Output of a DFT surrogate for materials that may not exist (not calculations).

Calculations on orthorhombic HgCd2Se3 (Cmmm, orthorhombic) with ML-DD-r²SCANH with spin-orbit coupling yield an estimated E_gap of 0.64 eV.
With ML-HSE06 hybrid DFT, we obtain for triclinic BaSrCa2Cd4F16 (P1, triclinic) an estimated E_gap of 6.35 eV.
With ML-HSE06 hybrid DFT, we obtain for monoclinic TlCuWSe2S2 (C2, monoclinic) an estimated E_gap of 2.03 eV.
With ML-HSE06 hybrid DFT, we obtain for monoclinic Mg2Si3Se7O (Cm, monoclinic) an estimated E_gap of 3.01 eV.
With ML-HSE06 hybrid DFT, we obtain for Be4Zn3Cd9Hg16Se32 (P1) an estimated E_gap of 0.99 eV.
Calculations on cubic NdAuTe (F-43m, cubic) with ML-HSE06 hybrid DFT (remark: 4f levels left out) yield an estimated E_gap of 0.85 eV.
With ML-G0W0 with spin-orbit coupling, we obtain for hexagonal hafnium pyroarsenate (P6_3/m, hexagonal) an estimated E_gap of 7.47 eV.
With ML-HSE06 hybrid DFT, we obtain for rhombohedral C21H30AgF6Tc (R3, rhombohedral) an estimated E_gap of 4.30 eV.
With ML-HSE06 hybrid DFT, we obtain for Li3VBr7 (C2) an estimated E_gap of 1.45 eV.
Calculations on rhombohedral K3Bi2InS6 (R-3m, rhombohedral) with ML-HSE06 hybrid DFT yield an estimated E_gap of 2.28 eV.
Calculations on monoclinic Y3PtGe3 (C2/m, monoclinic) with ML-HSE06 hybrid DFT yield an estimated E_gap of 0.00 eV.
With ML-HSE06 hybrid DFT, we obtain for tetragonal La4PSe3 (I4/mmm, tetragonal) an estimated E_gap of 0.00 eV.
Calculations on EuSi16Te31 (P1) with ML-HSEsol yield an estimated E_gap of 1.06 eV.
With ML-HSE06 hybrid DFT, we obtain for C18H12O6Si (P-1) an estimated E_gap of 3.42 eV.
Calculations on cubic Rb2Be(CO3)2 (Fm-3m, cubic) with ML-HSE06 hybrid DFT yield an estimated E_gap of 6.18 eV.
With ML-HSE06 hybrid DFT, we obtain for NaRb2H3 (P-3m1) an estimated E_gap of 4.00 eV.
With ML-HSE06 hybrid DFT, we obtain for hexagonal Fe2CoNi2Te (P6_3/m, hexagonal) an estimated E_gap of 0.00 eV.
With ML-HSE06 hybrid DFT, we obtain for hexagonal ZrNb3S6 (P6_322, hexagonal) an estimated E_gap of 0.00 eV.
Calculations on monoclinic NbO(AsO4) (P2_1/c, monoclinic) with ML-HSE06 hybrid DFT yield an estimated E_gap of 4.77 eV.
Calculations on monoclinic Rb9Sb4TeIrAu6 (P2/m, monoclinic) with ML-HSE06 hybrid DFT yield an estimated E_gap of 1.42 eV.
With ML-HSE06 hybrid DFT, we obtain for orthorhombic Zr15Sc3InGe12C3 (Imm2, orthorhombic) an estimated E_gap of 0.00 eV.
With ML-DD-r²SCANH with spin-orbit coupling, we obtain for monoclinic C3AsN3F8 (C2/c, monoclinic) an estimated E_gap of 9.62 eV.
With ML-GW (G0W0@r²SCAN), we obtain for orthorhombic Hg2CdTe3 (Cmc2_1, orthorhombic) an estimated E_gap of 0.47 eV.
Calculations on orthorhombic Ba3SbRhS3O3 (P2_12_12_1, orthorhombic) with ML-HSE06 hybrid DFT yield an estimated E_gap of 2.48 eV.
Calculations on monoclinic Cs2PbHg2Se4 (C2/m, monoclinic) with ML-HSE06 hybrid DFT yield an estimated E_gap of 1.62 eV.
Calculations on InYO3 (R-3) with ML-HSE06 hybrid DFT yield an estimated E_gap of 4.60 eV.
Calculations on hexagonal Ga7SnSe2S6 (P6_3/mmc, hexagonal) with ML-HSE06 hybrid DFT yield an estimated E_gap of 1.37 eV.
Calculations on triclinic Lu3BiV7SiO24 (P1, triclinic) with ML-HSE06 hybrid DFT yield an estimated E_gap of 2.24 eV.
Calculations on Sr2BeP2 (P42/mcm) with ML-HSE06 hybrid DFT yield an estimated E_gap of 1.06 eV.
Calculations on Rb4AtCl3 (Cmmm) with ML-HSE06 hybrid DFT yield an estimated E_gap of 4.45 eV.
Calculations on triclinic C7H16N2O4S (P-1, triclinic) with ML-HSE06 hybrid DFT yield an estimated E_gap of 6.31 eV.
With ML-HSE06 hybrid DFT, we obtain for monoclinic ScMoN3 (C2/c, monoclinic) an estimated E_gap of 2.63 eV.